# Machine-learning estimates for possibly hypothetical materials (not simulated directly)

Compound, Space group, Case, Theory, Remark, Result
O-terminated diamond(001)–Re interface, -, -, ML-r2SCAN meta-GGA, -, interface energy E_int -0.4 J/m2
O₃SrY (11-1) surface, C2/m, -, ML-r2SCAN meta-GGA, -, energy of nitrogen adsorption with the regularized-restored SCAN (r²SCAN) functional 1.7 eV
As₃Na₃RbS₃Se₄, R3, -, ML-r2SCAN meta-GGA, -, electronic contribution to the dielectric constant from r2SCAN 5.0
"Si(001)–HfCo₂ interface, with interfacial Sr", -, -, ML-r²SCAN with HSE06 band edges, this method failed a lab check, n-type Schottky barrier 0.3 eV
Na3TaSeCl4O5, R3, -, ML-HSE06 hybrid DFT, -, estimated band gap E_g 4.7 eV
Ag₂Se₄Tl₂U, P-62c, -, ML-HSE06 hybrid DFT, -, estimated band gap E_g 1.5 eV
Ba₃CuO₉Ta₂, C2/m, -, ML-HSE06 hybrid DFT, -, estimated band gap E_g 3.8 eV
P₇Te₁₀, R32, -, ML-r²SCAN+rVV10, without LO-TO splitting, highest Γ-point phonon frequency 409 1/cm
BaHgPb, P6₃mc, "neutral missing Pb atom, under lead-rich conditions", ML-r2SCAN meta-GGA, -, energy of formation 1.4 eV
"amorphous SiO2/HfO2 with an oxide layer of Ce, at 3.6×10¹⁴ cations/cm²", -, -, ML-r2SCAN meta-GGA, a learned potential made the glass; this method failed a lab check; the HfO2 is largely crystalline, change in threshold voltage -0.49 V
LiSb₂Sn₂, R-3m, -, ML-r2SCAN meta-GGA, -, electron-phonon resistivity at 300 K 68 μΩ cm
Al₃Bi₄GaPd₁₂Te₂, P4/mmm, -, ML-r2SCAN meta-GGA, -, shear modulus 26 GPa